Predictions of a model fitted to DFT for real and hypothetical materials (not first-principles results):

When Ca2Pd6SiB [R-3m] is calculated with ML-r2SCAN, the predicted band gap is 0.00 eV. When melt-quenched amorphous P0.76Zr0.24 is calculated with ML-r2SCAN (remark: a learned potential made the glass), the mass density ρm is 4.34 g cm⁻³. We ran ML-r2SCAN on a (100) slab of CaFePH [P4/nmm] and found that its work function is 3.60 eV. When YNbSnC [R-3m] is calculated with ML-r2SCAN, the unscreened plasma frequency is 4.03 eV.